Estimated by a model fitted to DFT

crystal; space group; case; functional; result
3C-SiC; -; S atom at an interstitial site carrying total charge -2; ML-predicted r2SCAN; migration enthalpy 1.87 eV
fluorite CaF2; -; Be in interstitial configuration in charge state +2; ML-estimated r2SCAN; migration energy 0.9 eV
ZrO2; P21/c; vacancy-mediated Zn diffusion, monoclinic, on Zr's site, paired with a vacancy of Zr, charge -4; ML-HSE06; diffusion barrier 2.89 eV
cubic BN; -; interstitially diffusing Co, q = 0; surrogate r2SCAN; kinetic barrier to long-range diffusion 0.74 eV
zinc-blende ZnS; -; diffusing Hf interstitials with charge +4; estimated r2SCAN; migration enthalpy 1.72 eV
Ge; Fd-3m; mobile interstitial K with charge +1, diamond-cubic; ML-estimated r2SCAN; migration barrier 1.26 eV
CdTe; F-43m; migration of interstitial zirconium, zinc-blende, charge +4; ML-estimated r2SCAN; diffusion barrier 1.48 eV
bulk 2H-MoS2; -; W on interstitial sites with charge +1; ML-predicted r2SCAN; migration barrier 1.28 eV
hexagonal La2O3; -; Br_O–V_O pair, q = +1; ML-HSE06; activation energy for migration 2.82 eV
GaN; -; I(N) diffusing via V(N), q = +3, wurtzite; ML-predicted HSE06; kinetic barrier to long-range diffusion 4.16 eV
Ga2O3; -; interstitial Fe in the 0 charge state, β-phase; estimated HSE06; migration barrier 0.14 eV
zinc-blende AlAs; -; Ta on interstitial sites with charge +2; ML-HSE06; migration enthalpy 2.06 eV
TaN; P-6m2; Sn_N bound to a nearest-neighbour N vacancy, WC-type; ML-estimated r2SCAN; kinetic barrier to long-range diffusion 4.77 eV